Throughout this document, values are a machine-learned model's estimates of what the named functional would produce, not calculations or measurements. Some random noise has been added.

Entry for F at a site normally held by Si and a single Cu atom replacing Si side by side in Si (Fd-3m): ML-estimated HSE06 pair binding strength (energy by which the neutral pair lies below its separate neutral constituents) = 2.4 eV.
ML-estimated HSE06 interstitial binding energy (relative to the existing neutral cluster and a distant neutral interstitial, positive if bound) for an interstitial S atom attached to a vacant site bordered by three Bi in substitutional positions in germanium: about 1.13 eV.
Density functional theory with ML-estimated r2SCAN+rVV10 puts the relaxed interfacial work of separation for a layer of Cu(111) on a substrate of Ti-ended Ti2SC(0001) (211 MAX structure) with a sheet density of 1.1e15 S atoms per cm² sandwiched between them (remark: this method has passed no lab check, and failed one on pairs that react) at 1.60 J/m2.
Here the neutral-pair binding energy (positive when the pair is more stable than its separate neutral parts) for the first-neighbour pair formed by an extra Hf atom between lattice sites and the C_O substitutional defect in rhombohedral LaAlO3 is given by ML-estimated HSE06 as 6.3 eV.
If ML-estimated HSE06 is used for the defect in silicon made by adding the S_i defect to a monovacancy with one Se substituted in its first shell, the resulting interstitial binding energy (relative to the existing neutral cluster and a distant neutral interstitial, positive if bound) is 5.10 eV.
This section concerns Bi at a site normally held by Si and a single O interstitial on neighbouring sites in silicon, whose pair binding energy (neutral charge states, negative if unbound) in ML-estimated HSE06 is 0.32 eV.
What does ML-estimated r2SCAN+rVV10 give for the work of adhesion (energy per area to part the interface into relaxed surfaces, leaving the impurity where the energy is lower) of Pt(111) in contact with B-ended rhenium diboride-type ReB2(0001) across an interface containing O at 3.9 atoms per nm² (remark: this method has passed no lab check, and failed one on pairs that react)? 1.7 J/m².
Going by ML-estimated HSE06, the interstitial-to-cluster binding energy for interstitial Cu added to the vacancy-dopant cluster N3V in Ge (Fd-3m) (remark: all defects neutral) should be 2.6 eV.
The ML-estimated HSE06 number for the neutral binding energy (referenced to the two isolated neutral defects, positive if pairing is favoured) of a defect pair in 4H-SiC with a single Cu interstitial next to a single Cl interstitial is 2.3 eV.
The ML-estimated HSE06 functional places the interstitial-to-cluster binding energy for the defect in Ge (Fd-3m) made by adding one Zn atom in an interstitial position to a dopant-vacancy complex of composition GaV (remark: all defects neutral) at 4.4 eV.
The entry for interstitial Pt located at the Si(111)/CoSi (FeSi type) boundary (remark: an idealized interface) records the ML-estimated r2SCAN segregation energy per dopant atom as -2.0 eV.
Note that the ML-estimated r2SCAN+rVV10 interfacial work of separation for Ni(111) deposited over Al impurities at 7.3e14 cm⁻² on AlN(10-10) (wurtzite structure) (remark: this method failed its lab check) is about 2.42 J/m².
Within the ML-estimated r2SCAN approximation, the dopant segregation energy (positive if the dopant prefers the semiconductor interior to every interface site) for the Sb/Si(001) heterointerface hosting a single Ti interstitial (remark: an idealized interface) takes the value -1.3 eV.
Within the ML-estimated r2SCAN approximation, the segregation energy for W at an interstitial site placed at the amorphous Ga2O3-on-Si(001) interface (remark: an idealized interface; a learned potential made the glass) takes the value 0.0 eV.
Using ML-estimated HSE06, we find that the binding energy (energy released when two neutral defects form a neutral pair) for the defect formed when the S vacancy captures a single Al adatom in monolayer MoS2 is 2.53 eV.
The ML-estimated r2SCAN+rVV10 value of the relaxed separation energy per unit area for the interface between Ni(001) and rock salt-type TiN(001) containing 0.77 ML of B (remark: this method has passed no lab check, and failed one on pairs that react) is 3.0 J/m².
For a film of Mo(110) on ZrN(110) (rock salt structure) with an amount of F equivalent to 0.83 ML at the interface (remark: not checked against measurements), we find the ML-estimated r2SCAN interfacial work of separation (both surfaces relaxed, impurity retained by the one that binds it more strongly) to be 0.25 J/m2.
